WS2O8 [C2/m] | ML-HSE | predicted smallest direct band-gap energy E_g,dir: 2.08 eV
Mg2Cu3Ni3Te8 [P-43m, #215] | ML-r²SCAN | predicted smallest direct band-gap energy E_g,dir: 0.39 eV